Values estimated by a neural network for real and hypothetical materials (not calculations):

When FeGaNi2 (#123) is calculated with ML-r2SCAN, the figure of merit ρλ along the optimal transport axis is 10 ×10⁻¹⁶ Ω m².
When CuN4Ti6 (#12) is calculated with ML-r2SCAN, the figure of merit ρλ along the optimal transport axis is 14 ×10⁻¹⁶ Ω m².
We ran ML-r2SCAN on Ga2Ru3Zn (#123) and found that its figure of merit ρλ along the optimal transport axis is 6.1 ×10⁻¹⁶ Ω m².
When Ga3Rh4Ta (#123) is calculated with ML-r2SCAN, the figure of merit ρλ along the optimal transport axis is 12 ×10⁻¹⁶ Ω m².
When Ag2In8Sn (C2/m) is calculated with ML-r2SCAN, the figure of merit ρλ along the optimal transport axis is 11 ×10⁻¹⁶ Ω m².
We ran ML-r2SCAN on CuRhSr (#187) and found that its figure of merit ρλ along the optimal transport axis is 23 ×10⁻¹⁶ Ω m².
We ran ML-r2SCAN on Sm2NiRh2 (Immm) and found that its figure of merit ρλ along the optimal transport axis is 16 ×10⁻¹⁶ Ω m².
We ran ML-r2SCAN+rVV10 on Bi5La3Zn (#193) and found that its figure of merit ρλ along the optimal transport axis is 18 ×10⁻¹⁶ Ω m².
When Ir3RuV2 (#65) is calculated with ML-r2SCAN, the figure of merit ρλ along the optimal transport axis is 8 ×10⁻¹⁶ Ω m².
When Y2Zn3Ga4Al (P-4m2) is calculated with ML-r2SCAN, the figure of merit ρλ along the optimal transport axis is 19 ×10⁻¹⁶ Ω m².
We ran ML-r2SCAN on PtVZn (#127) and found that its figure of merit ρλ along the optimal transport axis is 13 ×10⁻¹⁶ Ω m².
We ran ML-r2SCAN on Sr4SbO2 (Cmcm) and found that its figure of merit ρλ along the optimal transport axis is 181 ×10⁻¹⁶ Ω m².
We ran ML-r2SCAN on Sn4MnZn (P-1) and found that its figure of merit ρλ along the optimal transport axis is 19 ×10⁻¹⁶ Ω m².
We ran ML-r2SCAN on Co8Hf3Si20Zr9 (#139) and found that its figure of merit ρλ along the optimal transport axis is 19 ×10⁻¹⁶ Ω m².
When ScPd5In4 (P4/mmm) is calculated with ML-r2SCAN, the figure of merit ρλ along the optimal transport axis is 10 ×10⁻¹⁶ Ω m².
When As5HfTiV3 (#156) is calculated with ML-r2SCAN, the figure of merit ρλ along the optimal transport axis is 30 ×10⁻¹⁶ Ω m².
We ran ML-r2SCAN on PtSrZn4 (#51) and found that its figure of merit ρλ along the optimal transport axis is 11 ×10⁻¹⁶ Ω m².
We ran ML-r2SCAN on Ca2Ni3PtSn4 (P-4m2) and found that its figure of merit ρλ along the optimal transport axis is 11 ×10⁻¹⁶ Ω m².
When Ge2MgThZn (#119) is calculated with ML-r2SCAN, the figure of merit ρλ along the optimal transport axis is 14 ×10⁻¹⁶ Ω m².
We ran ML-r2SCAN on CNbPTh (#186) and found that its figure of merit ρλ along the optimal transport axis is 16 ×10⁻¹⁶ Ω m².
We ran ML-r2SCAN on AlB6Be12 (#12) and found that its figure of merit ρλ along the optimal transport axis is 11 ×10⁻¹⁶ Ω m².
When CoMo2Pd (#25) is calculated with ML-r2SCAN, the figure of merit ρλ along the optimal transport axis is 9 ×10⁻¹⁶ Ω m².
We ran ML-r2SCAN on Cu4Ga2TiZn (#123) and found that its figure of merit ρλ along the optimal transport axis is 13 ×10⁻¹⁶ Ω m².
We ran ML-r2SCAN on Ca2Ga3Pd2 (#63) and found that its figure of merit ρλ along the optimal transport axis is 16 ×10⁻¹⁶ Ω m².
We ran ML-r2SCAN on AlMo3V2 (#8) and found that its figure of merit ρλ along the optimal transport axis is 12 ×10⁻¹⁶ Ω m².
When IrNi4V (#12) is calculated with ML-r2SCAN, the figure of merit ρλ along the optimal transport axis is 8 ×10⁻¹⁶ Ω m².
We ran ML-r2SCAN on BaCa2La2Os4Y3 (#26) and found that its figure of merit ρλ along the optimal transport axis is 30 ×10⁻¹⁶ Ω m².
When InPt2Rh4Zr (#123) is calculated with ML-r2SCAN, the figure of merit ρλ along the optimal transport axis is 11 ×10⁻¹⁶ Ω m².
When Mg2Ti15Zn3 (#194) is calculated with ML-r2SCAN, the figure of merit ρλ along the optimal transport axis is 24 ×10⁻¹⁶ Ω m².
We ran ML-r2SCAN on Y2NiPt (Pmn21) and found that its figure of merit ρλ along the optimal transport axis is 12 ×10⁻¹⁶ Ω m².
When AuCo4Pt4Sc3 (#160) is calculated with ML-r2SCAN, the figure of merit ρλ along the optimal transport axis is 18 ×10⁻¹⁶ Ω m².
When CuGd2Rh2 (#38) is calculated with ML-r2SCAN, the figure of merit ρλ along the optimal transport axis is 17 ×10⁻¹⁶ Ω m².